Rough figures, taken from calculations and perturbed at random.

Turning to the C–Mg complex (C_{N}–Mg_{Al}) in wurtzite aluminium nitride, the approximate r²SCAN pair binding energy (C_{N}⁻ + Mg_{Al}⁻ -> (C_{N}-Mg_{Al})²⁻, positive if bound) amounts to -0.9 eV.
If you need the barrier to long-range migration in three dimensions for migration of the Sn_{Zn}–V_{Zn} pair in zinc monosulfide (ZnS) (F-43m, No. 216, zinc-blende, neutral), approximate r²SCAN gives 1.72 eV.
Next is a Re3Ta/amorphous SiO2 gate stack (remark: a learned potential made the glass), where approximate r²SCAN puts the unrelaxed W_sep at about 1.95 J m-2.
Based on approximate HSE06, the ΔEm ([0 0 1] direction) for interstitial Mn (Mn_{i}) diffusion in hafnium(IV) oxide (HfO2) (Pca2_1, No. 29, polar orthorhombic, neutral, unpaired electrons: 1) (remark: If the spin changes on the way, to 3 unpaired electrons, the barrier in r2SCAN could be as low as 1.61 eV; If the spin changes on the way, to 3 unpaired electrons, the barrier in HSE06 could be as low as 1.47 eV) is estimated at 2.91 eV.
For the Ca–P complex (Ca_{Ga}–P_{N}) in wurtzite gallium mononitride (P6_3mc, No. 186) (remark: Ca_Ga–P_N can rearrange into a lower defect), the pair binding energy (neutral pair from neutral constituents, positive if bound) at the approximate HSE06 level of theory is -0.1 eV.
Result for Ge on Si's site next to interstitial F in 4H-SiC (P63mc), approximate HSE06 level, pair binding energy (Fermi energy at mid-gap, positive if bound): about 0.04 eV.
Result for an ErSi/Si(001) stack, with interfacial Ir (remark: this method failed its lab check; 4f levels left out), approximate r2SCAN with HSE06 band edges level, n-type Schottky barrier: 0.8 eV.
This section concerns the Hg impurity in Al at T = 500 K, whose free energy of solute segregation to grain boundaries in approximate r²SCAN is about -0.5 eV.
The approximate r2SCAN+rVV10 with HSE06 band edges result for the valence band offset of Sb2Te2Se with respect to WSi2N4 of WSi2N4 on Sb2Te2Se (remark: this method failed a lab check: barrier for holes) is about 0.79 eV.
